formula & space group & method & R(450 nm) [%] \\
\hline
Y8Fe7CuGe7 & C2/m & ML-r²SCAN & 44 \\